crystalline MoPd on amorphous SiO2 by ML-r²SCAN (remark: a learned potential made the glass) => rigid work of separation 1.00 J/m^2
Zr3La in contact with amorphous ZrO2 by ML-r²SCAN (remark: a learned potential made the glass) => rigid work of separation 3.61 J/m^2
crystalline Zr3NbN4 in contact with amorphous HfO2 by ML-r²SCAN (remark: a learned potential made the glass) => rigid work of separation 2.18 J/m^2
PbCa in contact with amorphous ZrO2 by ML-r²SCAN (remark: a learned potential made the glass) => rigid work of separation 2.28 J/m^2
Hf3Al in contact with amorphous ZrO2, with 7 O/nm² at the interface by ML-r²SCAN (remark: a learned potential made the glass) => rigid work of separation 3.48 J/m^2
Sb3Pt in contact with amorphous HfO2 by ML-r²SCAN (remark: a learned potential made the glass) => rigid work of separation 0.27 J/m^2
crystalline Ta3Fe on amorphous HfO2 with 7 O/nm² between them by ML-r²SCAN (remark: a learned potential made the glass) => rigid work of separation 2.97 J/m^2
crystalline Zn3HfN4 on amorphous Al2O3 by ML-r²SCAN (remark: a learned potential made the glass) => rigid work of separation 2.05 J/m^2
largely disordered BaHf in contact with amorphous ZrO2 by ML-r²SCAN (remark: a learned potential made the glass) => rigid work of separation 3.56 J/m^2
Ti3Mo in contact with amorphous HfSiO4 by ML-r²SCAN (remark: a learned potential made the glass) => rigid work of separation 2.94 J/m^2
Tc3W in contact with amorphous HfSiO4, with 2 O/nm² at the interface by ML-r²SCAN (remark: a learned potential made the glass) => rigid work of separation 1.54 J/m^2
crystalline Zr3ScC4 in contact with amorphous ZrO2, with 4.5 O/nm² at the interface by ML-r²SCAN (remark: a learned potential made the glass) => rigid work of separation 3.95 J/m^2
TiV in contact with amorphous ZrO2 by ML-r²SCAN (remark: a learned potential made the glass) => rigid work of separation 4.44 J/m^2
HfSi3 in contact with amorphous Al2O3 by ML-r²SCAN (remark: a learned potential made the glass) => rigid work of separation 1.31 J/m^2
MnSi3 on amorphous ZrO2 by ML-r²SCAN (remark: a learned potential made the glass) => rigid work of separation 1.74 J/m^2
crystalline ScCa in contact with amorphous ZrO2, with 7 O/nm² at the interface by ML-r²SCAN (remark: a learned potential made the glass) => rigid work of separation 3.74 J/m^2
largely disordered Al3Ni in contact with amorphous ZrO2 by ML-r²SCAN (remark: a learned potential made the glass) => rigid work of separation 2.20 J/m^2
AgSr on amorphous Al2O3 by ML-r²SCAN (remark: a learned potential made the glass) => rigid work of separation 1.98 J/m^2
MoOs on amorphous SiO2 by ML-r²SCAN (remark: a learned potential made the glass) => rigid work of separation 1.57 J/m^2
crystalline MgAl in contact with amorphous ZrO2, with 7 O/nm² at the interface by ML-r²SCAN (remark: a learned potential made the glass) => rigid work of separation 3.71 J/m^2
AgIn in contact with amorphous HfO2 by ML-r²SCAN (remark: a learned potential made the glass) => rigid work of separation 0.47 J/m^2
Tl3Co on amorphous Al2O3 with 4.5 O/nm² between them by ML-r²SCAN (remark: a learned potential made the glass) => rigid work of separation 1.69 J/m^2
crystalline Hf3NbN4 in contact with amorphous Al2O3, with 4.5 O/nm² at the interface by ML-r²SCAN (remark: a learned potential made the glass) => rigid work of separation 4.60 J/m^2
PtSi3 in contact with amorphous Al2O3 by ML-r²SCAN (remark: a learned potential made the glass) => rigid work of separation 1.83 J/m^2